Estimates, from a fitted model

For each compound: ML-estimated C11 [GPa]; ML-estimated formation enthalpy [eV/atom]; ML-estimated highest Raman-active frequency [cm⁻¹]; ML-estimated melting point T_m [kelvins]
Sr3Ga2C3O12, 177 -2.44 1417 1464
KMnC3S6F3, 30.5 -0.92 1323 600
CaIBr [P4/nmm], 38.4 -2.11 213 999
HgGa2, 72 -0.02 152 392
Sr6Ga5N9, 161 -0.81 662 1691
Ta3PtPb2O, 200 -0.66 448 1589
Ga15Ir3La3Ta, 181 -0.58 248 1486
GdO, 302 -3.13 293 2836
Al1.09Cr0.91O3, 442 -2.96 764 2447
Cu0.9Rh0.1 [Fm-3m], 189 -0.01 257 1241
SmAsS4, 71 -1.03 441 1165
Si0.72Ge0.28, 157 -0.05 502 1420
BaRuF6, 65 -2.86 631 948
GaSi3N5, 376 -1.15 1037 2103
Re0.95Ba0.05, 461 0.06 199 3092
Ga0.21Si0.79 [Fd-3m], 141 0.01 485 1092